These calculated values have been blurred a little, so none is exact.

At the approximate DFT-HSE06 level, the E$_{bind}$ (positive if bound) for neutral pair from neutral constituents for the ($\mathrm{As_{N}}$ + $\mathrm{F_{i}}$) complex in wurtzite gallium nitride (remark: As_N–F_i can rearrange into a lower defect; F_i can rearrange into a lower defect) is 1.00 eV.
Note that the approximate DFT-HSE06 E$_{bind}$ (positive if bound) for neutral pair from neutral constituents for the ($\mathrm{Ge_{Si}}$ + $\mathrm{v_{N}}$) complex in beta-silicon nitride is 1.39 eV.
System: the ($\mathrm{C_{P}}$ + $\mathrm{S_{P}}$) complex in ZB indium phosphide; functional: approximate DFT-HSE06; E$_{bind}$ (positive if bound) for neutral pair from neutral constituents: 1.79 eV.
Turning to the ($\mathrm{Be_{Ga}}$ + $\mathrm{v_{In}}$) complex in CuAu-type InGaAs$_{2}$ (alloy in an ordered configuration) (remark: Be_Ga–v_In(0) can rearrange into a lower defect; the host may rearrange around Be_Ga–v_In(0); Be_Ga–v_In can rearrange into a lower defect; v_In can rearrange into a lower defect), the approximate DFT-HSE06 E$_{bind}$ (positive if bound) for neutral pair from neutral constituents amounts to 0.96 eV.
At the approximate DFT-HSE06 level, the E$_{bind}$ (positive if bound) for neutral pair from neutral constituents for Zn on Ga's site next to a vacancy of P in zinc-blende GaP (F-43m) (remark: v_P can rearrange into a lower defect) is 1.7 eV.
The short answer is that the approximate DFT-HSE06 E$_{bind}$ (positive if bound) for neutral pair from neutral constituents for the ($\mathrm{C_{B}}$ + $\mathrm{v_{N}}$) complex in c-boron nitride (remark: C_B–v_N can rearrange into a lower defect; v_N can rearrange into a lower defect) is about 3.50 eV.
Method: approximate DFT-HSE06; property: E$_{bind}$ (positive if bound) for neutral pair from neutral constituents; structure: the ($\mathrm{La_{Hf}}$ + $\mathrm{Ti_{Hf}}$) complex in hafnium silicate (#141); value: 0.46 eV.
Evaluating the E$_{bind}$ (positive if bound) for neutral pair from neutral constituents for the ($\mathrm{Sn_{In}}$ + $\mathrm{Zr_{In}}$) complex in cubic indium oxide with approximate DFT-HSE06 gives about -0.16 eV.
The short answer is that the approximate DFT-HSE06 E$_{bind}$ (positive if bound) for neutral pair from neutral constituents for the ($\mathrm{v_{O}}$ + $\mathrm{v_{O}}$) complex in rutile tin dioxide (#136) is 0.91 eV.
The approximate DFT-HSE06 result for the E$_{bind}$ (positive if bound) for neutral pair from neutral constituents of the ($\mathrm{Cd_{Ga}}$ + $\mathrm{Sc_{Ga}}$) complex in wurtzite gallium nitride is 0.0 eV.
Within the approximate DFT-HSE06 approximation, the E$_{bind}$ (positive if bound) for neutral pair from neutral constituents for the ($\mathrm{Ca_{Hf}}$ + $\mathrm{Zr_{Hf}}$) complex in monoclinic hafnium oxide (remark: the host may rearrange around Ca_Hf–Zr_Hf(0); the host may rearrange around Ca_Hf(0)) takes the value about 0.07 eV.
For the ($\mathrm{Se_{S}}$ + $\mathrm{W_{Mo}}$) complex in 2H-molybdenum disulfide, the approximate DFT-HSE06 E$_{bind}$ (positive if bound) for neutral pair from neutral constituents is 0.2 eV.
The E$_{bind}$ (positive if bound) for neutral pair from neutral constituents that approximate DFT-HSE06 assigns to the ($\mathrm{Te_{As}}$ + $\mathrm{Te_{As}}$) complex in CuAu-I ordered InGaAs$_{2}$ (#115, alloy in an ordered configuration) is -0.5 eV.
Density functional theory with approximate DFT-HSE06 puts the E$_{bind}$ (positive if bound) for neutral pair from neutral constituents for B on Si's site next to a vacancy of N in Si2N2O (Cmc21) (remark: B_Si–v_N can rearrange into a lower defect; v_N(0) can rearrange into a lower defect; v_N can rearrange into a lower defect) at about 4.75 eV.
